Machine-learning estimates, not calculations

Q: What does ML-estimated HSE06 give for the Al<sub>Ge</sub>–C<sub>Ge</sub> center in alpha-quartz GeO<sub>2</sub> (remark: shallow levels aren't counted)?
A: The transition level above valence band (0/-1) is 2 eV.

Q: What does ML-HSE06 give for the B<sub>Si</sub>–Sr<sub>Si</sub> center in 4H-SiC?
A: The binding energy (positive if they attract) (B_Si(0) + Sr_Si(+1) → B_Si–Sr_Si(+1)) is 1.61 eV.

Q: What does ML-estimated HSE06 give for Li on Hf's site next to Y on Hf's site in HfO2 in Pca21?
A: The binding energy (positive if they attract) (Li_Hf(+1) + Y_Hf(0) → Li_Hf–Y_Hf(+1)) is 1.06 eV.

Task: estimate the ML-predicted HSE06 result for the W<sub>Ga</sub>–Li<sub>i</sub> center in beta-Ga<sub>2</sub>O<sub>3</sub> in C2/m, #12 (remark: shallow levels aren't counted).
Answer: transition level above valence band (+3/+2) 2.05 eV

Task: estimate the ML-estimated HSE06 result for the C<sub>O</sub>–Fe<sub>La</sub> center in hexagonal La<sub>2</sub>O<sub>3</sub> (remark: shallow levels aren't counted).
Answer: transition level above valence band (-2/-3) 3.88 eV

Q: What does ML-HSE06 give for the S<sub>Si</sub>–Ni<sub>i</sub> center in Si-I?
A: The binding energy (positive if they attract) (S_Si(0) + Ni_i(0) → S_Si–Ni_i(0)) is 0.43 eV.

Q: What does ML-predicted HSE06 give for La on Ga's site next to Li on Ga's site in InGaZnO4 in P2/m (an ordered alloy)?
A: The binding energy (positive if they attract) (La_Ga(0) + Li_Ga(-1) → La_Ga–Li_Ga(-1)) is 0.55 eV.

Q: What does estimated HSE06 give for the Ca<sub>Ga</sub>–Ge<sub>Ga</sub> center in hexagonal GaN?
A: The binding energy (positive if they attract) (between neutral defects) is 3.27 eV.

Q: What does ML-predicted HSE06 give for Mn on Hf's site next to Na on Hf's site in HfZrO4 in Pc (an ordered alloy)?
A: The binding energy (positive if they attract) (Fermi level at mid-gap) is -0.21 eV.

Q: What does estimated HSE06 give for Al on C's site next to interstitial Cu in C in Fd-3m (remark: shallow levels aren't counted)?
A: The transition level above valence band (-1/-2) is 5.09 eV.

Task: estimate the ML-predicted HSE06 result for Y on Si's site next to Zn on Si's site in HfSiO4 in I41/amd.
Answer: binding energy (positive if they attract) (Y_Si(-1) + Zn_Si(-2) → Y_Si–Zn_Si(-3)) -0.66 eV

Task: estimate the surrogate HSE06 result for the Mo<sub>In</sub>–H<sub>i</sub> center in bixbyite In<sub>2</sub>O<sub>3</sub>.
Answer: binding energy (positive if they attract) (Mo_In(+2) + H_i(+1) → Mo_In–H_i(+3)) -0.63 eV

Q: What does ML-estimated HSE06 give for the La<sub>Zn</sub>–Zr<sub>Zn</sub> center in B4 ZnO?
A: The binding energy (positive if they attract) (Fermi level at the conduction band's bottom) is -0.53 eV.

Q: What does ML-predicted HSE06 give for the O<sub>As</sub>–Ta<sub>Ga</sub> center in CuAu-type InGaAs<sub>2</sub> (an ordered alloy)?
A: The binding energy (positive if they attract) (O_As(+1) + Ta_Ga(0) + e⁻ → O_As–Ta_Ga(0)) is 0.57 eV.

Task: estimate the ML-predicted HSE06 result for the As<sub>O</sub>–F<sub>O</sub> center in cubic Y<sub>2</sub>O<sub>3</sub> in Ia-3, #206.
Answer: binding energy (positive if they attract) (As_O(0) + F_O(+1) → As_O–F_O(+1)) 0.31 eV

Q: What does estimated HSE06 give for the In<sub>Ge</sub>–Zn<sub>Ge</sub> center in zinc-blende SiGe (an ordered alloy) (remark: shallow levels aren't counted)?
A: The transition level above valence band (-1/-2) is 0.22 eV.